Estimates, from a fitted model

For each compound: ML-estimated formation enthalpy per atom [eV/atom]; ML-estimated Young's modulus [GPa]; ML-estimated Debye characteristic temperature [K]
Fe2Li | 0.08 97 389
DyInNi2 | -0.45 119 276
Ge3Rb | -0.16 39.2 215
GaGd3 | -0.43 67 198
C3H9ISi | -0.21 10.2 202
Y4Zn23Ni6 | -0.34 141 367
monoclinic In3Se4 (C2/m) | -0.61 47.6 186
Li17Pb4 | -0.39 37.7 256
Na3GaSbAs | -0.49 36.7 233
Sn0.9824Se0.3S0.7 | -0.51 49.1 210
Bi2Zn3 | -0.02 40.1 158
Cl5Sb3 | -0.77 20.3 164
cubic HfAl1.2Zn1.8 (Pm-3m) | -0.42 181 383
SnAs2 | -0.08 74 241
BrI3Mn2 | -0.89 23.6 140
Na2Sb4O11 | -1.72 174 475
AgH5Si | 0.13 23.1 255
CuRh2 | 0.04 240 408
RbS4Tc | -0.74 19.8 173
Cmc21 Li2Bi | -0.54 39.2 199
GePt3 | -0.40 160 237
Fe0.13Cr1.87O3 | -2.31 271 673
Bi2S2Se | -0.32 55 191
Ag3PS3 | -0.23 23.3 153